ML-RPBE gives the (100) surface of LiLa4Ga2Pt3Au2 (space group P1) an adsorption energy of Cl by RPBE of -2.32 eV.
ML-r2SCAN meta-GGA predicts that the (11-21) surface plane of DyScIn (space group No. 189) has an adsorption energy of OOH by r2SCAN of 0.96 eV.
ML-RPBE predicts that the (1-10) surface plane of FeVSe4 (space group No. 1) has an adsorption energy of C by RPBE of 3.82 eV.
ML-r2SCAN meta-GGA gives the (001) surface of MgAg6Sn2 (space group P4/mmm) an adsorption energy of OH by r2SCAN of -0.30 eV.
an ML model of the study of adsorption in HSE06 (starting from r²SCAN's structures) predicts that the (20-21) surface plane of Sc6Hf2Zr (space group No. 187) has an adsorption energy of H by HSE06 of -1.29 eV.
an ML model of the study of adsorption in HSE06 (starting from r²SCAN's structures) predicts that the (011) surface plane of Sc2Si (space group No. 63) has an adsorption energy of H by HSE06 of -1.25 eV.
an ML model of the study of adsorption in HSE06+D4 (starting from r²SCAN+U's structures) gives the (201) surface plane of GeH4C7NO3F4 (space group No. 62) an adsorption energy of CO by HSE06+D4 of -0.19 eV.
ML-RPBE gives the (105) surface plane of YAg2SnS4 (space group No. 119) an adsorption energy of OH by RPBE of -0.04 eV.
ML-r2SCAN meta-GGA predicts that the (112) surface of AuSn5O4 (space group I4/mmm) has an adsorption energy of H by r2SCAN of -0.13 eV.
an ML model of the study of adsorption in HSE06+D4 (starting from r²SCAN+D4's structures) gives the (0001) surface plane of Bi4SiSe7 (space group No. 164) an adsorption energy of CO by HSE06+D4 of -0.23 eV.
ML-RPBE gives the (115) surface plane of FeSb2Ni2 (space group No. 123) an adsorption energy of O by RPBE of 0.61 eV.
an ML model of the study of adsorption in HSE06+D4 (starting from r²SCAN's structures) gives the (11-20) surface plane of Ti9Nb3Ge2C6 (space group No. 189) an adsorption energy of CO by HSE06+D4 of -3.08 eV.
ML-r2SCAN meta-GGA gives the (130) surface plane of SrSm2O4 (space group No. 63) an adsorption energy of S by r2SCAN of -0.21 eV.
an ML model of the study of adsorption in HSE06+D4 (starting from r²SCAN+rVV10's structures) predicts that the (102) surface plane of ZnBeTe2 (space group No. 122) has an adsorption energy of O by HSE06+D4 of 0.80 eV.
an ML model of the study of adsorption in HSE06 (starting from r²SCAN's structures) predicts that the (010) surface plane of Ir3B (space group No. 63) has an adsorption energy of H by HSE06 of -0.73 eV.
an ML model of the study of adsorption in HSE06+D4 (starting from r²SCAN's structures) predicts that the (001) surface plane of La2Ni4SnGe3 (space group No. 115) has an adsorption energy of O by HSE06+D4 of -1.54 eV.
ML-r2SCAN meta-GGA predicts that the (011) surface plane of Mg3Zr14Mo2N16O2 (space group No. 25) has an adsorption energy of O by r2SCAN of -2.03 eV.
an ML model of the study of adsorption in HSE06 (starting from r²SCAN's structures) predicts that the (01-12) surface plane of Zr4N3 (space group No. 166) has an adsorption energy of O by HSE06 of -2.98 eV.
an ML model of the study of adsorption in HSE06+D4 (starting from r²SCAN's structures) predicts that the (110) surface of Sm3Au6Ga2 (space group Im-3m) has an adsorption energy of O by HSE06+D4 of -1.98 eV.
ML-RPBE predicts that the (111) surface plane of Hf4Fe7Si6 (space group No. 229) has an adsorption energy of N by RPBE of -1.39 eV.
ML-r2SCAN meta-GGA predicts that the (100) surface of Pt5In2 (space group C2/c) has an adsorption energy of O by r2SCAN of 1.60 eV.
ML-RPBE gives the (132) surface plane of PrGaSi3 (space group No. 65) an adsorption energy of N by RPBE of -0.41 eV.
ML-RPBE predicts that the (1110) surface plane of YRuIrGa2 (space group No. 119) has an adsorption energy of O by RPBE of -0.76 eV.
ML-RPBE gives the (01-18) surface plane of SrTh3CO3 (space group No. 160) an adsorption energy of H by RPBE of -0.65 eV.